## tetragonal Ba4La2Zn in I4/mmm, (116)-oriented surface
ML-DFT-r2SCAN results
workfunction: 2.47 eV